# Output of a DFT surrogate for known or invented materials (not simulated directly)

| compound | symmetry | case | theory | remark | (+/0) donor level below the conduction band [eV] |
|---|---|---|---|---|---|
| Mg2SnGeAs4 | No. 82 | point defect V(As) | ML-r2SCAN with HSE06 band edges | further charges may be stable | 1.01 |
| Zn3Te2Se | Cc | Al on Zn's site | ML-HSE | further charges may be stable | 0.02 |
| CaSn2H6 | No. 2 | point defect V(H) | ML-r2SCAN+rVV10 with HSE06 band edges | further charges may be stable | 1.08 |
| Hg2GeSiP4 | No. 82 | point defect La(Hg) | ML-r2SCAN with HSE06 band edges | further charges may be stable | 0.01 |
| Ca2Al2Hf2O9 | No. 60 | point defect La(Ca) | ML-r2SCAN with HSE06 band edges | further charges may be stable | 0.94 |
| TiGe2O6 | C2/c | Mn on Ti's site | ML-r2SCAN with HSE06 band edges | further charges may be stable | 3.91 |
| NdAsS | Pnma | As vacancy | ML-r2SCAN with HSE06 band edges | further charges may be stable; 4f levels left out | 0.40 |
| AgMg2AlSe4 | No. 121 | point defect Mg(Ag) | ML-r2SCAN+rVV10 with HSE06 band edges | further charges may be stable | 0.04 |
| AgCuZnSnSe4 | No. 82 | point defect Ca(Ag) | ML-DD-RSH-CAM | further charges may be stable | 0.03 |
| Cd8TeSe7 | No. 216 | point defect Al(Cd) | ML-HSE | further charges may be stable | 0.01 |
| Ca3Cu2Zn2As4 | No. 164 | vanadium atom occupying a Ca lattice site | ML-HSE | further charges may be stable | 0.85 |
| Mg4ZrN4 | No. 2 | point defect Co(Zr) | ML-r2SCAN with HSE06 band edges | further charges may be stable | 1.58 |
| WMoS4 | No. 187 | point defect H(i) | ML-r2SCAN+rVV10 with HSE06 band edges | further charges may be stable | 0.47 |
| lithium metavanadate | No. 2 | point defect O(i) | ML-r2SCAN with HSE06 band edges | further charges may be stable | 3.06 |
| lithium hexafluoroarsenate(V) | No. 148 | point defect O(F) | ML-HSE | further charges may be stable | 6.52 |
| TiNI | Pmmn | interstitial H | ML-HSE | further charges may be stable | 0.00 |
| rhenium selenide sulfide | No. 5 | point defect V(Re) | ML-r2SCAN+rVV10 with HSE06 band edges | further charges may be stable | 1.03 |
| magnesium titanium trioxide | No. 161 | point defect H(i) | ML-r2SCAN with HSE06 band edges | further charges may be stable | 0.95 |
| Ca2ZrSe4 | No. 55 | point defect Br(Se) | ML-HSE | further charges may be stable | 0.01 |
| KBaYSi2O7 | No. 14 | point defect Zr(Y) | ML-HSE | further charges may be stable | 0.87 |
| ScInS3 | No. 36 | point defect Cr(Sc) | ML-r2SCAN+rVV10 with HSE06 band edges | further charges may be stable | 2.59 |
| ZnGa2GeAs4 | I-42m | Ga on Zn's site | ML-DD-RSH-CAM | further charges may be stable | 0.00 |
| MgSi2B2O8 | No. 2 | point defect Pd(B) | ML-DD-RSH-CAM | further charges may be stable | 6.46 |
| Ra2MgUO6 | P21/c | Mg vacancy | ML-HSE | further charges may be stable | 3.07 |